Estimated by a model fitted to DFT

ML-estimated HSE06 run on rutile GeO2, Mo atom occupying a Ge site paired with a F interstitial finished: pair binding energy for a Fermi level at the conduction band's bottom = 0.5 eV
ML-estimated HSE06 run on 4H-SiC, first-neighbour pair formed by the Ti_Si substitutional defect and the Te-on-Si substitution finished: binding energy, neutral complex from neutral partners = 0.39 eV
estimated HSE06 run on monoclinic ZrO2 (P21/c), Cu at a Zr site paired with Na on the Zr site (remark: shallow levels aren't counted) finished: transition level for -4/-5 relative to the VBM = 2.74 eV
ML-HSE06 run on HfZrO4 (Pc), O at an interstitial site and one La atom in place of a host Hf atom on neighbouring sites, an ordered alloy (remark: shallow levels aren't counted) finished: transition level above valence band (+2/+1) = 0.65 eV